ML-r2SCAN+rVV10, quasi-harmonic to first order gives AgGa3P2Se2 [#115] a direction-averaged linear expansion coefficient αL(300 K) computed with the r2SCAN functional of 5.4 ppm/°C.
ML-r2SCAN+rVV10 with HSE06 band edges predicts that tetragonal AlGaAs2(100) [zincblende (110)] on orthorhombic perovskite YScO3(110) has a valence band lineup (film measured from the substrate) of 3.01 eV.
ML-r2SCAN, quasi-harmonic to first order gives Sc3Ge2Si6 [Pmmn] a direction-averaged linear expansion coefficient αL(300 K) computed with the r2SCAN functional of 11.2 ppm/°C.
ML-PBE0 predicts that a Nb_Hf center in zircon-type hafnium silicate (remark: further charges may be stable) has a trap level Et − Ev (1-/0) of 5.86 eV.